These notes report only estimates from a machine-learned model of what the named methods would give, not calculations or measurements. Some random noise has been added.

Checked the ML-estimated r2SCAN+rVV10 relaxed separation work for the Ag(111)/SrO-ended SrTiO3(001) (cubic perovskite structure) junction incorporating Zr at a coverage of 0.92 ML (remark: this method failed a lab check: a work of adhesion's change between two substrates) and got 2.2 J/m².
For a system consisting of the In_Ge substitutional defect and Pt at a site normally held by Ge side by side in SiGe, ordered as zinc blende (the real alloy is random), the ML-estimated HSE06 complex binding energy (sum of the two neutral formation energies minus that of the neutral pair) is 0.10 eV.
The ML-estimated r2SCAN segregation energy (final minus initial energy as the dopant leaves the semiconductor interior for the best interface site) for the Pd_i defect at the La/Si(110) interface (remark: an idealized interface) is -2.60 eV.
The short answer is that the ML-estimated HSE06 complex binding energy (sum of the two neutral formation energies minus that of the neutral pair) for the Br-on-C substitution paired with an interstitial Sc atom at nearest-neighbour distance in SiC (F-43m) is about -0.6 eV.
